W2SeS3 in Pm, S on Se's site, in the growth that favours it most | ML-r2SCAN+rVV10 with HSE06 band edges (remark: further charges may be stable) | formation energy with Fermi level in mid gap -0.1 eV
Si₁₋ₓGeₓ (x = 0.53125)/Si₁₋ₓGeₓ (x = 0.125) interface grown on Hg₀.₅₆₂₅Zn₀.₄₃₇₅S(110) | ML-HSE06 + spin-orbit coupling (remark: this method failed a lab check) | hole barrier from the first layer into the second 0.2 eV
Tl(0001)/rhenium diboride-type ReB₂(101̄0) | ML-r2SCAN+rVV10 (remark: this method failed a lab check) | work of separation 1.9 J/m²
TiAs₂O₇ in P2₁/c, monoclinic | ML-r²SCAN | static dielectric constant 13
bilayer PdTeS | ML-r2SCAN+rVV10 (remark: this method failed a lab check) | work of separation 0.55 J/m²
SiGe channel with an amorphous Be₀.₈Ti₀.₂O₁.₀₃N₀.₁₁ dielectric | ML-r2SCAN with hybrid band edges (remark: a learned potential made the glass; this method failed a lab check) | electron barrier 1.5 eV
AgMg(110)/fluorite-type CdF₂(110) | ML-r2SCAN+rVV10 with HSE06 band edges | electron barrier 0.1 eV
Tb2HoFe2Ni4Ge4P2 in I4/mmm | ML-r²SCAN | bulk modulus 126 GPa